Rough figures, taken from calculations and perturbed at random

## wurtzite ZnO in P63mc, first-neighbour pair formed by substitutional Li on the Zn site and substitutional Ag on the Zn site
approximate HSE06 results
thermodynamic charge transition level (-1/-2) from the valence band: 1.44 eV

## diamond-cubic Ge, N occupying one Ge site paired with a single C atom replacing Ge at nearest-neighbour distance
approximate HSE06 results
transition level for 0/-1 relative to the VBM: 0.32 eV